Task: estimate the ML-r2SCAN+rVV10 result for amorphous In8Se66Te26 (remark: a learned potential made the glass).
Answer: formation energy E_f -0.02 eV/atom

Q: What does ML-r2SCAN meta-GGA give for gallium nitride (000-1) with a tungsten diboride overlayer?
A: The γ_int is 1.34 J/m2.

Q: What does ML-r2SCAN+rVV10 with HSE06 band edges give for Fm-3m ScSb(100) on P4/nmm Bi2OS2(001) (remark: this method failed a lab check)?
A: The φ_Bn is -0.34 eV.

Q: What does ML-r2SCAN meta-GGA give for Gd2Ru7B3 [P6/mmm, no. 191]?
A: The plasma energy is 3.62 eV.

Q: What does ML-r2SCAN meta-GGA give for the (10-10) surface of Mg6HgZn3 [P63mc]?
A: The work function is 3.83 eV.

Q: What does ML-r2SCAN+rVV10 give for the (0001) face of ZnS [P-3m1, no. 164]?
A: The surface formation energy is 0.15 J/m2.

Task: estimate the ML-r2SCAN+rVV10 with HSE06 band edges result for rhombohedral trinickel diselenide (10-11) deposited on cubic iron disulfide (100) (remark: this method failed a lab check).
Answer: φ_Bn 0.52 eV

Q: What does ML-r2SCAN meta-GGA give for ScMg2Cu2Sn2 [R-3m, no. 166]?
A: The elastic shear modulus is 41.7 GPa.